Estimated by a model fitted to DFT

{"compound": "3C-SiC", "space_group": "F-43m", "system": "P on Si's site next to Ru on C's site", "method": "ML-predicted HSE06", "association energy (> 0 is attractive) for P_Si• + Ru_C× + e⁻ -> (P_Si-Ru_C)× [eV]": 0.99}